Rough figures, taken from calculations and perturbed at random

Calculations on substitutional Al on the Ga site with F substituting for O as its nearest neighbour in β-Ga2O3 with approximate HSE06 yield a binding energy (positive if they attract) (between neutral defects) of 0.47 eV.

Calculations on vacancy-assisted Co on Ta sites (with V_Ta) in TaC (rock-salt) with approximate r2SCAN (remark: The search reached its limit of time before it had tried every likely hop, so a lower path is likelier than usual; The lowest form has the vacancy as far from the guest as the definition allows, so they may repel, and be kept together only by the definition) yield a hopping barrier for long-range diffusion (in all three dimensions) of 4.24 eV.

Calculations on Br_i [-1] in SiO2 (α-quartz) with approximate r2SCAN (remark: The lowest form's or the saddle's largest moves, in the smaller cell and then in HSE06, add up to over 0.8 Å, so HSE06's value is less sure) yield a long-range migration barrier (along [0 0 1]) of 0.09 eV.

Calculations on a nearest-neighbor pair of In replacing a Sn atom and substitutional F on the O sublattice in rutile SnO2 with approximate HSE06 yield an equilibrium binding energy at the valence band's top of 0.4 eV.